Estimates, from a fitted model

For each compound: ML-estimated Debye temperature Θ_D [kelvins]; ML-estimated ΔH_f [eV/atom]
Co0.96Rh0.04 is 443 0.00
Ge7W3 is 453 0.01
In2O12Si3Sr3 is 525 -3.02
Mo5Sn1.02P1.98 is 384 -0.34
Zn2.97Mn0.03Sb2 is 208 -0.12
Co5.52Ni0.48W6C (space group Fd-3m) is 401 -0.07
AuCd3Sn is 158 -0.14
RbAgS is 178 -0.79